Surrogate-model predictions for known or invented materials

We ran ML-r2SCAN on CuInO2 (R-3m) and found that its effective mass (holes) is 2.18 m0.

We ran ML-r2SCAN on V₅Fe₄Ru (Amm2) and found that its plasma energy is 3.69 eV.

We ran ML-r²SCAN+rVV10 on BaAl₂Sb₂O₇ (R32) and found that its CBM effective mass is 0.96 m0.

When Zr₄TiMn₄Ir₄Pd₃ (F4̄3m) is calculated with ML-r2SCAN, the formation energy per atom is -0.69 eV atom⁻¹.

We ran ML-HSE06 on a (101̄1) slab of radium oxide (P6₃/m) (from the bulk band edges) and found that its ionisation energy is 3.49 eV.

We ran ML-r²SCAN+rVV10 with HSE06 band edges on RuTe₂(100) [Pa3̄] on KNbO₃(100) [Amm2] and found that its valence-band edge of the film above that of the substrate is 1.12 eV.

We ran ML-r2SCAN on Cr₂Fe₂₁B₆ (Fm3̄m) and found that its plasma energy is 2.73 eV.

We ran ML-r2SCAN on Zr₄Sc₆Ge₂Te₃As₂P (P2/m) and found that its shear modulus G is 59 GPa.

We ran ML-r2SCAN on a (102̄) slab of LaPd₁₅W₂₁ (P2/m) and found that its E_vac − EF is 4.33 eV.

We ran ML-r²SCAN with HSE06's shift on non-crystalline (La₂O₃)₀.₃₄₂(SiO₂)₀.₄₉₇(BaO)₀.₁₆₁ (remark: a learned potential made the glass; this method failed a lab check) and found that its predicted Tauc optical gap is 5.80 eV.

When ordered Ba₁.₅Sr₀.₅YScO₅ (P1̄) is calculated with ML-HSE06, the electronic contribution to the dielectric constant is 3.83.

We ran ML-r2SCAN on Ca₃ScTa₃N₈ (R3̄m) and found that its formation energy per atom is -1.50 eV atom⁻¹.

When VSr₂O₄Cl (P4/mmm) is calculated with ML-r2SCAN, the formation energy per atom is -3.03 eV atom⁻¹.

When PbAu₂GeSe₂S₂ (C2) is calculated with ML-HSE06, the electronic contribution to the dielectric constant is 8.1.

When amorphous Ti50Te44Si6 oxide is calculated with ML-r²SCAN+rVV10 (remark: a learned potential made the glass), the Young's modulus (Y) is 67 GPa.

We ran ML-r²SCAN+rVV10 on monolayer GaTe on Mg(10-10) and found that its Wad (unrelaxed) is 0.32 J m⁻².